Neural-network predictions for known or invented materials (not first-principles results).

| formula | space group | method | adsorption energy of H by r2SCAN [eV] |
|---|---|---|---|
| La3Cu2Ge3(190) surface | Cmcm | ML-DFT (r2SCAN) | -0.79 |